- orthorhombic C$_{40}$H$_{24}$Se$_2$ in Pbca: ML-r2SCAN+SOC valence-band spin-splitting constant 0.0000 eV Å
- CaYb2Mg2Sn2 in P42/mnm: ML-r²SCAN lowest plasmon frequency 12.1 eV
- orthorhombic BaLaY$_3$AlGaCo$_6$ in Amm2: ML-r²SCAN P(E$_F$) -6 %
- Hf2PdMn in P21/c: ML-r²SCAN R at λ = 550 nm 52.3 %
- rhombohedral Sr$_2$SnTaS$_6$ in R-3m: ML-r²SCAN width of the energy range where the principal components of Re ε differ in sign 0.142 eV
- monoclinic BaCrF$_5$ in C2/c: ML-r2SCAN+U m*$_{DOS}$,h 23.3 m₀
- C9H12RbN3S3Zn in P-1: ML-r2SCAN+SOC spin-splitting energy ΔE (VB) 0.00 meV
- C6H6BClO2 in P21/c: ML-HSE06 predicted band-gap energy (incl. SOC) 4.56 eV
- K$_3$AuO(110) (Pm-3m) covered by TaN(11-20) (P-62m), lattice match 2: ML-r2SCAN+rVV10 interface dipole barrier 4.09 eV
- tetragonal Pt$_5$Ru$_4$Zn in P4/mmm: ML-r²SCAN imaginary part of the interband dielectric function at 0.5 eV 173
- tetragonal Ca$_2$LaZr$_9$ in P4$_2$/n: ML-r²SCAN bulk modulus 60 GPa
- orthorhombic Ba$_3$InSb$_3$ in Pnma: ML-HSE06 net magnetic moment μ 0.000 μ_B/atom